Machine-learning estimates, not calculations

1. ZrO2 (P21/c), diffusing Co interstitials, q = 0, monoclinic: ML-predicted HSE06 migration enthalpy 2.01 eV
2. garnet Y3Al5O12, Cu atom at an interstitial site in the 0 charge state: ML-r2SCAN migration barrier 0.39 eV
3. wurtzite GaN (P63mc), Mn substituting for Ga in the first coordination shell of the Fe_Ga substitutional defect: ML-predicted HSE06 (remark: shallow levels aren't counted) E(0/-1) − E_VBM 1.59 eV
4. polar orthorhombic HfO2, Ta on Hf's site next to Ti on Hf's site: estimated HSE06 (remark: shallow levels aren't counted) transition level above valence band (-4/-5) 5.61 eV
5. HfZrO4 (Pc), B_Zr substitutional defect with a vacancy left by a missing O atom as its nearest neighbour, an ordered alloy: ML-predicted HSE06 (remark: shallow levels aren't counted) transition level above valence band (-4/-5) 5.51 eV
6. beta-Ga2O3 (C2/m), titanium on the gallium site next to a lithium interstitial: ML-predicted HSE06 neutral binding energy 0.03 eV
7. 4H-SiC, Mo on the Si sublattice and substitutional P on the Si site on neighbouring sites: ML-HSE06 binding energy (attraction positive) for Mo_Si(-1) + P_Si(+1) → Mo_Si–P_Si(0) 0.61 eV
8. wurtzite AlN, Sb at a site normally held by Al immediately neighbouring a single Ge atom replacing Al: ML-estimated HSE06 (remark: shallow levels aren't counted) E(+3/+1) − E_VBM 3 eV
9. diamond cubic Si, nearest-neighbour pair of a vacancy on the Si sublattice and an interstitial Ni atom: ML-estimated HSE06 charge-neutral pair binding energy 1.33 eV
10. zircon, ZrSiO4, Ba on Si's site next to C on Zr's site: ML-estimated HSE06 (remark: shallow levels aren't counted) ε(0/-1) above the valence band maximum 2.38 eV
11. zinc-blende ZnTe, +1 state of H atom at an interstitial site: ML-estimated r2SCAN diffusion barrier 0.47 eV
12. In0.5Ga0.5As, with In and Ga in alternate (001) planes (the real alloy is mostly random), Cd_In-W_Ga pair: estimated HSE06 neutral-state association energy 0.91 eV
13. zinc-blende GaAs, Cu at an interstitial site as a nearest neighbour of one Cl atom in place of a host As atom: ML-estimated HSE06 binding energy (positive if they attract) (Cl_As(0) + Cu_i(+1) → Cl_As–Cu_i(+1)) 0.68 eV
14. rutile SnO2 (P42/mnm), single H interstitial immediately neighbouring a single Sc atom replacing Sn: ML-HSE06 binding energy (positive if they attract) (Fermi level at the conduction band's bottom) 0.82 eV
15. cubic Sc2O3, complex of arsenic at an oxygen site and strontium at a scandium site: ML-estimated HSE06 binding energy (positive if they attract) (As_O(+5) + Sr_Sc(0) → As_O–Sr_Sc(+5)) 1.32 eV
16. quartz-type GeO2, Lu_Ge substitution next to a V_Ge vacancy: ML-predicted HSE06 neutral binding energy 2.91 eV